Rough figures, taken from calculations and perturbed at random.

We report the approximate r2SCAN energy to transfer the dopant from the GaAs interior to the interface for Sn_Ga or Sn_In at the In<sub>0.5</sub>Ga<sub>0.5</sub>P/GaAs(001) interface (2D concentration of 1.56×10¹⁴ atoms per cm²) as about -0.20 eV.
Our approximate r2SCAN+rVV10 with HSE06 band edges estimate of the valence band offset E<sub>v</sub>(GaAs) − E<sub>v</sub>(Al<sub>2</sub>O<sub>3</sub>) for F-43m GaAs(100) on C2/m Al2O3(100) is about 4.14 eV.
Within the approximate r2SCAN+rVV10 approximation, the W<sub>sep</sub> for tetragonal BAsO<sub>4</sub> (100)/cubic GaN (100) takes the value about 2.1 J/m².
With the approximate r2SCAN functional, the metastable double donor level (+2/+1) above E<sub>v</sub> for the H<sub>i</sub>-F<sub>O</sub> complex in hexagonal germanium dioxide works out to about 2.8 eV.
The approximate r2SCAN+rVV10 with HSE06 band edges data give the valence band offset E<sub>v</sub>(BiTeI) − E<sub>v</sub>(BiTeBr) for BiTeBr on BiTeI (remark: this method failed a lab check: barrier for holes) as about 0.57 eV.
We consider a β-Al<sub>0.5</sub>In<sub>0.5</sub>GaO<sub>3</sub>/β-Al<sub>0.75</sub>In<sub>0.25</sub>GaO<sub>3</sub> heterostructure, (010) orientation, at the in-plane lattice constant of β-Al<sub>0.75</sub>In<sub>0.25</sub>GaO<sub>3</sub>, for which the approximate dielectric-dependent hybrid + SOC conduction band offset E<sub>c</sub>(β-Al<sub>0.75</sub>In<sub>0.25</sub>GaO<sub>3</sub>) − E<sub>c</sub>(β-Al<sub>0.5</sub>In<sub>0.5</sub>GaO<sub>3</sub>) is about 0.74 eV.
Approximate HSE06 energy for As-site substitution in the In<sub>0.5</sub>Ga<sub>0.5</sub>As interior with respect to the main interfacial site for Bi in place of As at the interface of In0.5Al0.5As on In0.5Ga0.5As(001) (1.44×10¹⁴ per cm²): about 0.01 eV.
Note that the approximate r2SCAN total energy with the impurity replacing Si in the interior of Si minus that with it at the main interface site for substitutional C on the Si site at the GaP/Si(001) interface (2D concentration of 1.69×10¹⁴ atoms per cm²) is 0.35 eV.
At the approximate HSE06 level, the triple acceptor level (-2/-3) above E<sub>v</sub> for the V<sub>N</sub>-Ga<sub>Al</sub> complex in AlN (aluminum nitride) (remark: at or just beyond a band edge in HSE06) is about 5.79 eV.
Density functional theory with approximate HSE06 puts the dopant energy in bulk Ge relative to bulk Si<sub>0.25</sub>Ge<sub>0.75</sub> for S in place of Ge or Si at the interface of Ge on Si0.25Ge0.75(001) (1.59×10¹⁴ per cm²) (remark: the alloy is an ordered stand-in) at 0.17 eV.
Method: approximate r2SCAN; property: migration barrier in the (1 0 -1) plane; structure: Hf migration by the vacancy mechanism in TiO2 (I41/amd, anatase, on Ti's site, paired with a vacancy of Ti, charge -4) (remark: The r2SCAN search in 216 sites also met a path whose top is at only about 2.3 eV); value: about 2.66 eV.
Note on an InAlAs (In content 25%)/In<sub>0.0625</sub>Al<sub>0.9375</sub>As<sub>0.4375</sub>Sb<sub>0.5625</sub> heterostructure, (110) orientation, at the in-plane lattice constant of InP: valence band offset E<sub>v</sub>(In<sub>0.25</sub>Al<sub>0.75</sub>As) − E<sub>v</sub>(In<sub>0.0625</sub>Al<sub>0.9375</sub>As<sub>0.4375</sub>Sb<sub>0.5625</sub>) with approximate HSE06 + SOC is about -0.6 eV.
For the orthorhombic LiC (011)/cubic MnSe (100) heterojunction, we find the approximate r2SCAN+rVV10 with HSE06 band edges valence band offset E<sub>v</sub>(LiC) − E<sub>v</sub>(MnSe) to be about -3.16 eV.
For a system consisting of Sc_Al or Sc_Ga at the Al<sub>0.25</sub>Ga<sub>0.75</sub>As/GaAs(001) interface (2D concentration of 0.78×10¹⁴ atoms per cm²), the approximate r2SCAN energy to transfer the dopant from the Al<sub>0.25</sub>Ga<sub>0.75</sub>As interior to the interface is 0.05 eV.
Next is the Li<sub>Zn</sub>-Al<sub>Ga</sub> complex in monoclinic InGaZnO<sub>4</sub> (IGZO) (P2/m, modeled as an ordered alloy), where approximate HSE06 puts the complex binding energy (energy cost of separating the pair) for neutral pair from neutral constituents at 0.07 eV.
